formula  space group  case  theory  remark  transition level ε(0/-1) measured from the VBM [eV]
LiCuCO3  P2_1/c, No. 14  F atom occupying an O lattice site (FO)  ML-r2SCAN with HSE06 band edges  further charges may be stable  1.3
SnGeO4  I41md  Al on Sn's site  ML-r2SCAN with HSE06 band edges  further charges may be stable  0.9